A fitted model's guesses for materials that may not exist (not first-principles results)

[ML-DFT-r2SCAN] Ni3Pd [R-3m, No. 166]: least unscreened plasma energy over polarisations = 5.82 eV
[ML-r²SCAN+rVV10 and r²SCAN] Ca4P2O [I4/mmm]: mean longitudinal polar phonon = 37.7 meV
[ML-DFT-r2SCAN] AlAu4Y2Ge3 [P-4m2, No. 115]: formation energy with spin-orbit coupling = -0.62 eV/atom
[ML-r²SCAN+rVV10] Zr2Ba6SeS9 [P41212, No. 92]: zero point energy = 28.9 meV/atom